Estimates, from a fitted model

For each compound: ML-estimated band gap [electron volts]; ML-estimated Debye temperature Θ_D [K]; ML-estimated coefficient of thermal conductivity [W/(m K)]; ML-estimated low-frequency dielectric constant; ML-estimated volume per atom [Å³]
Ce2Se2Br2O5 = 3.10, 255, 1.9, 10.1, 18.97
BaSn0.9HgGe0.1S4 = 2.81, 190, 0.64, 11.9, 27.6
Cd0.3Zn0.7O = 2.67, 353, 12, 9.0, 13.04
Cu7GeS5Cl = 1.76, 276, 0.9, 10.8, 17.13
Sn0.73Al0.27O2 = 4.20, 603, 29, 12.0, 10.99
C5H6O7Y0.9Bi0.1 = 3.72, 331, 2.2, 5.3, 10.45
K3Ga3Sn7Se20 = 1.96, 171, 0.68, 12.0, 29.1
Na0.9Li0.1SbHfO5 = 4.36, 460, 3.0, 16.1, 12.33
Na2SnSeO6 = 3.62, 448, 2.9, 11.6, 12.00
ZnAg10Sn2Se10 = 1.08, 156, 0.25, 14.3, 23.5
GdHO2 = 5.68, 371, 2.9, 15.9, 11.40
HfP1.9As0.1O7 = 6.65, 484, 5.2, 8.0, 14.37
InAs0.18P0.82 = 1.19, 288, 16, 12.9, 25.8
Co2.95La0.05O4 = 1.40, 539, 10, 12.0, 9.35
LiMg4P3 = 2.01, 501, 5.5, 12.9, 20.2
Te0.5S0.5 = 1.38, 166, 1.9, 18.6, 27.7
Cu2ZnSnO4 = 1.65, 365, 4.7, 9.5, 12.79
EuCu2Sn0.7Ge0.3Se4 = 1.56, 207, 1.0, 12.7, 24.2
CsCeCu2WSe6 = 1.19, 168, 0.78, 11.3, 26.7
Rb(SbS2)2 = 1.95, 181, 0.9, 26.9, 27.6
AlAs0.1Sb0.9 = 1.61, 302, 20, 11.8, 28.2
CuAl0.09Ga0.91Te2 = 1.35, 228, 4.7, 11.8, 26.9
NaEu(SeS3)2 = 1.61, 200, 1.1, 10.3, 24.3
SrNiSeO = 0.86, 244, 2.6, 14.3, 18.86
Co2TeO6 = 1.82, 574, 15, 12.1, 10.02
InN0.93As0.07 = 0.76, 372, 32, 13.8, 15.92
Zn3Bi2Te2S4 = 0.94, 210, 0.74, 28.4, 25.1
Sn2Te3O8 = 3.66, 253, 2.3, 15.2, 15.44
SrReH9 = 3.73, 317, 2.2, 8.5, 9.66
ZnCr4O8 = 2.03, 561, 5.8, 11.1, 10.26
Li3ErBr6 = 5.57, 183, 0.65, 9.7, 25.7
NaSi3P3 (Pmc21) = 2.27, 376, 5.6, 12.1, 21.2